## Rb5NpS6 (C2/m, no. 12)
ML-r²SCAN+rVV10 results
shear modulus: 10.5 GPa

## Cs2GeS4 (C2/m, no. 12)
ML-r²SCAN and r²SCAN+rVV10 results
static dielectric constant: 6.44

## InGaAs (In content 6.25%)/AlGaP (Al content 31.25%) interface on a (001) Al0.375Ga0.625As substrate
ML-HSE06+SOC results
remark: this method failed a lab check
electron barrier from the first layer into the second: 0.05 eV

## Ca6GaN5 (P6_3/mcm, no. 193), lanthanum replacing calcium (LaCa)
ML-r²SCAN with HSE06 band edges results
remark: further charges may be stable
transition level above valence band (+1/0): 1.58 eV

## GaAs/CdSSe (Se content 43.75%) interface on a (001) Ga0.625Al0.375As substrate
ML-HSE06+SOC results
remark: this method failed a lab check
electron barrier from the first layer into the second: -0.61 eV

## Co2Ti3V(ZrO4)6 (P1, no. 1)
ML-r²SCAN+U results
electron effective mass: 14.1 electron masses

## amorphous Hf53Sc29Si18 oxynitride with 13% N
ML-r2SCAN results
remark: a learned potential made the glass
static dielectric constant: 17.3

## Ca3InN (P2/m, no. 10), paired In-on-Ca and Ca-on-In antisites, charge: 0
ML-r2SCAN results
energy to exchange two nearby atoms: 2.25 eV